Output of a DFT surrogate (not calculations).

Calculations on the interface of β-AlIn0.25Ga0.75O3 with β-Ga2O3, coherently strained to (010)-oriented β-Al1.5In0.25Ga0.25O3 with an ML model of a dielectric-dependent hybrid with spin–orbit coupling (remark: this method failed a lab check) yield a conduction band offset (β-Ga2O3 relative to β-AlIn0.25Ga0.75O3) of -0.61 eV.
Calculations on the interface of K0.5Ag0.5SbO3 with Sr0.5Pb0.5Sn0.25Ti0.75O3, coherently strained to (001)-oriented Ba0.5Pb0.5Zr0.5Ge0.5O3 with an ML model of a dielectric-dependent hybrid with spin–orbit coupling (remark: this method failed a lab check) yield a conduction band offset (Sr0.5Pb0.5Sn0.25Ti0.75O3 relative to K0.5Ag0.5SbO3) of 2.05 eV.
With an ML model of a dielectric-dependent hybrid with spin–orbit coupling, we obtain for the interface of β-Ga2O3 with β-AlGaO3, coherently strained to (010)-oriented β-Al0.5In0.25Ga1.25O3 (remark: this method failed a lab check) a conduction band offset (β-AlGaO3 relative to β-Ga2O3) of 1.06 eV.
Calculations on β-Al1.5Ga0.5O3/β-Al0.75Ga1.25O3 on β-Al0.75In0.25GaO3(010) with an ML model of a dielectric-dependent hybrid with spin–orbit coupling (remark: this method failed a lab check) yield a conduction band offset (β-Al0.75Ga1.25O3 relative to β-Al1.5Ga0.5O3) of -0.70 eV.